About these data: all values are estimated by a machine-learned model of the named method and are neither calculated nor measured. Some random noise has been added.

The ML-r2SCAN result for the work of separation after relaxation of a layer of Cd(0001) on a substrate of FeSi-type CoSi(110) with Mn at a coverage of 0.18 ML sandwiched between them (remark: not checked against measurements) is 1.5 J/m2.
With ML-r2SCAN+rVV10, the relaxed interfacial work of separation for Bi(0001) bonded to anti-CdI2-type Ta2C(01-12) with a sheet density of 4.4e14 N atoms per cm² in between (remark: this method has passed no lab check, and failed one on pairs that react) is 1.1 J/m².
For reference, the ML-r2SCAN work of adhesion (energy per area to part the interface into relaxed surfaces, leaving the impurity where the energy is lower) for Cr(110)/KCl(110) (rock salt structure) with 0.17 ML of C between film and substrate (remark: not checked against measurements) is about 0.5 J/m2.
With ML-r2SCAN+rVV10, the interfacial work of separation for the interface between Ir(001) and rhombohedral perovskite-type LaAlO3(11-20) containing 3.3 atoms/nm² of O (remark: this method failed a lab check: a work of adhesion's change between two substrates) is 2.47 J/m².
Note that the ML-r2SCAN+rVV10 relaxed adhesion energy (work per area to split the interface, minimized over which surface keeps the impurity) for FeB-type HfSi(111) covered first with Cl at a coverage of 2/3 ML and then with Ag(001) (remark: this method has passed no lab check, and failed one on pairs that react) is 0.6 J/m².
With exchange and correlation described by ML-r2SCAN+rVV10, the relaxed adhesion energy (work per area to split the interface, minimized over which surface keeps the impurity) for Ga(010) deposited over F impurities at 7.5e14 cm⁻² on W2C(111) (ζ-Fe2N structure) (remark: this method has passed no lab check, and failed one on pairs that react) is 1.3 J/m².
The value we adopt for the ML-r2SCAN film-substrate work of separation (including relaxation, with the impurity remaining on the surface where it is more stable) of the Ta(110)-on-AlN(11-20) (wurtzite structure) interface carrying C at a coverage of 1/4 ML (remark: not checked against measurements) is 2.0 J/m².
When W(110) on niobium monoxide-type NbO(110) with 8.0 atoms/nm² of B between them (remark: this method has passed no lab check, and failed one on pairs that react) is treated with ML-r2SCAN+rVV10, the relaxed separation energy per unit area is 4.23 J/m².
Entry for the Ga(010)/Al2O3(01-12) (corundum structure) stack with O at 1.86 monolayer coverage between the layers (remark: not checked against measurements): ML-r2SCAN relaxed adhesion energy (work per area to split the interface, minimized over which surface keeps the impurity) = 1.5 J/m².
